# Learned estimates of DFT results (not simulated directly)

crystal; symmetry; theory; shear modulus G [GPa]
Na4(BH4)3Br; I-42m; ML-r2SCAN+rVV10; 12.8
HfMg₄N₄; P1; ML-r2SCAN; 63
As₂PtRuO₈; Cmmm; ML-r2SCAN+U; 98
Ca5YMg4; P4/mmm; ML-r2SCAN; 15.5
La3Ni2Sn4; C2/m; ML-r2SCAN; 35.1
Ni₃₈Al₂Nd₂Li₆Ge₂₁; P3m1; ML-r2SCAN; 57
In₄ZnPd₃; Im3̄m; ML-r2SCAN+rVV10; 25.2
H₄Sb₃; Immm; ML-LDA; 9.9
Na₂Bi₄O₁₉Se₄; P1̄; ML-r2SCAN; 24.9
Pt₃IrNi₁₂; P4/mmm; ML-r2SCAN; 100
BaScTh2P4; R-3m; ML-PBEsol; 46.3
ZnHgSrF₆; C2/c; ML-r2SCAN; 19.3
MgNd₂NSe₂F; P2₁/m; ML-r2SCAN+rVV10; 40.1
Zn₅Au₄Mn; P4/mmm; ML-r2SCAN; 27.6
LaCaNi2Ge2; P-3m1; ML-r2SCAN; 32.3
ordered Rb₁.₅K₀.₅S; Cm; ML-r2SCAN; 7.5
Al₂MnHf; Cmcm; ML-r2SCAN; 74
BaPtAl6; P4/mmm; ML-r2SCAN; 48.8
Sc₃O₄Br; Cmcm; ML-r2SCAN+rVV10; 46.9
Co₄Sc₅HfGe₂C₄; Cmcm; ML-r2SCAN; 88
ordered TeICl; P1; ML-r2SCAN+rVV10; 7.1
PdCa₃Ce; P1̄; ML-r2SCAN+rVV10; 12.4
Nb3Ni8Ru4Rh3; P-1; ML-r2SCAN; 106
BeY₄S₇; Cm; ML-r2SCAN; 37.8
AuY₂B₂; Cmmm; ML-r2SCAN+D4; 62
PdPtCuAl; F-43m; ML-r2SCAN; 43.7
PLu6Se5; C2/m; ML-r2SCAN+rVV10; 51
Ca₂₀Au₃Ba₄; Pm3̄n; ML-r2SCAN; 8.8
MgPbMnI₆; P312; ML-r2SCAN+rVV10; 9.2
CuSc₃Lu₂Rb₂O₉; P2₁; ML-r2SCAN; 53
Zn₂RuGe; P6₃/mmc; ML-r2SCAN; 50
MnPdSe2O6; R3; ML-r2SCAN+U; 23.2